# ML estimates (not calculations)

Compound; Symmetry; Theory; Average electron effective mass [m₀]
ZnInAlS4; R3m; ML-r²SCAN+rVV10; 0.271
AgAsHfS₃; Cmcm; ML-r²SCAN; 0.46
KGaSnO₄; P31c; ML-r²SCAN; 0.42
MnZn₂Te₃; P6₃mc; ML-r²SCAN; 1.51
Ni₂CrO₂(BO₃); Pbam; ML-r²SCAN+U; 5.1
Sc₂S₃; Fddd; ML-r²SCAN; 0.55
InGa2As3; Cmc21; ML-r²SCAN, without spin-orbit coupling; 0.055
MgMoF₅; P2₁/c; ML-r²SCAN+U; 2.14
HoTe₂O₅Cl; P1̄; ML-r²SCAN+rVV10; 1.00
Ba₆Po₂Sb₂PtS₈; Immm; ML-r²SCAN+rVV10; 0.34
NiV₃(PO₄)₆; P2₁; ML-r²SCAN+U; 6.9
Ca₂NiH₄; P1; ML-r²SCAN; 1.13